crystal; space group; case; theory; remark; acceptor ionization energy (-/0) [eV]
CdAl4As4Se; R3m; C on As's site; ML-DD-RSH-CAM; further charges may be stable; 0.09
Ba4H4S3Br4O; Pca21; H vacancy; ML-DD-RSH-CAM; further charges may be stable; 2.41
monoclinic Ga2Se3; Cc; Mg at the Ga position (Mg(Ga)); ML-HSE06; further charges may be stable; 0.35
monoclinic Ba2Ga4Se13; P2_1/c; Cl at the Se position (Cl(Se)); ML-r2SCAN with HSE06 band edges; further charges may be stable; 0.89
orthorhombic GaInO3; Pnma; Mg at the In position (Mg(In)); ML-r2SCAN with HSE06 band edges; further charges may be stable; 1.06
monoclinic SrAs2O6; Cc; Na at the Sr position (Na(Sr)); ML-r2SCAN with HSE06 band edges; further charges may be stable; 1.61
SrZr4(AsO4)6; R-3; Mo on Zr's site; ML-DD-RSH-CAM; further charges may be stable; 5.77
trigonal ZnZrN2; P3m1; Al at the Zr position (Al(Zr)); ML-r2SCAN with HSE06 band edges; further charges may be stable; 0.08
cubic ZnBe3Te4; P-43m; Na at the Zn position (Na(Zn)); ML-r2SCAN with HSE06 band edges; further charges may be stable; 0.16
LiSi2N3; Cmc21; C on N's site; ML-r2SCAN with HSE06 band edges; further charges may be stable; 2.00
Cu2Zn3S4; P-4m2; Li on Cu's site; ML-HSE06; further charges may be stable; 1.79
Ir2S3; P21/c; Ir on S's site; ML-r2SCAN+rVV10 with HSE06 band edges; further charges may be stable; 0.67
rhombohedral LiNbO3; R-3; N at the O position (N(O)); ML-HSE06; further charges may be stable; 2.15
SnSeS; P3m1; Nd on Sn's site; ML-r2SCAN+rVV10 with HSE06 band edges; "further charges may be stable; 4f levels left out"; 0.52
monoclinic K2Ag4S3; C2/m; K monovacancy (V(K)); ML-r2SCAN with HSE06 band edges; further charges may be stable; 0.02
orthorhombic Sr2ZnPdO5; Cmc2_1; N at the O position (N(O)); ML-DD-RSH-CAM; further charges may be stable; 2.37
Ag2Ti4O9; C2/m; Al on Ti's site; ML-r2SCAN with HSE06 band edges; further charges may be stable; 0.77
hexagonal K2Be2Al3As5; P6_322; antisite Al on the As sublattice (Al(As)); ML-r2SCAN with HSE06 band edges; further charges may be stable; 0.73
CdZnGe2P4; I-4; Al on Ge's site; ML-r2SCAN with HSE06 band edges; further charges may be stable; 0.02
CuNiHfO4; P-1; interstitial O; ML-HSE06; further charges may be stable; 1.48
rhombohedral Mg2P2Se6; R-3; I at the Se position (I(Se)); ML-HSE06; further charges may be stable; 1.87
trigonal Sr2H2S; P-3m1; antisite H on the S sublattice (H(S)); ML-r2SCAN+rVV10 with HSE06 band edges; further charges may be stable; 2.79
BeSe; F-43m; Li on Be's site; ML-HSE06; further charges may be stable; 0.31
triclinic SrY2Si3O10; P-1; N at the O position (N(O)); ML-r2SCAN with HSE06 band edges; further charges may be stable; 2.62
CdZnTe2; P3m1; Li on Cd's site; ML-HSE06; further charges may be stable; 0.07
monoclinic Cs2C2O4; P2_1/c; N at the O position (N(O)); ML-HSE06; further charges may be stable; 3.15
monoclinic SrCuSbOSe2; P2_1/m; N at the Se position (N(Se)); ML-r2SCAN with HSE06 band edges; further charges may be stable; 0.07
monoclinic ScGa3N4; Cm; Mg at the Sc position (Mg(Sc)); ML-DD-RSH-CAM; further charges may be stable; 0.97
tetragonal InVO4; P4_2/mmc; In monovacancy (v(In)); ML-HSE06; further charges may be stable; 1.36
stannite Ag2ZnSnS4; -; Br at the S position (Br(S)); ML-HSE06; further charges may be stable; 1.27
Zn2Ge3O8; P3m1; Li on Zn's site; ML-r2SCAN with HSE06 band edges; further charges may be stable; 1.16
Cu2SiS3; Cc; F on S's site; ML-r2SCAN with HSE06 band edges; further charges may be stable; 1.43